## BaHf0.5Ge0.5O3/BaSn0.5Ti0.5O3 on LaYO3(001)
an ML model of a dielectric-dependent hybrid with spin–orbit coupling results
remark: this method failed a lab check
conduction band offset (BaSn₀.₅Ti₀.₅O₃ relative to BaHf₀.₅Ge₀.₅O₃): -1.4 eV

## Mg₃PdZn₂ (P4/mmm)
ML-r2SCAN results
bulk modulus: 69 GPa

## Pd14AuTe (Amm2)
ML-r2SCAN results
bulk resistivity at room temperature: 44 μΩ cm

## GaSb/In0.4375Al0.5625As0.4375Sb0.5625 on AlAs0.375Sb0.625(001)
ML-HSE06 with spin–orbit coupling results
remark: this method failed a lab check
valence band offset (GaSb relative to In₀.₄₃₇₅Al₀.₅₆₂₅As₀.₄₃₇₅Sb₀.₅₆₂₅): 0.5 eV

## ScTaO₄ (I4₁/amd), substitutional W on the Ta site (W_Ta)
ML-DD-RSH-CAM results
remark: further charges may be stable
(+/0) level relative to the valence band maximum: 4.6 eV

## Ba2PMoN5 (Cmc21)
ML-r2SCAN results
predicted bandgap energy: 1.4 eV

## RuZrGa₂ (P-42₁m)
ML-HSE06 results
predicted bandgap energy: 0.1 eV

## FeW (10-10) surface (P6₃/mmc)
ML-r2SCAN results
workfunction: 4.6 eV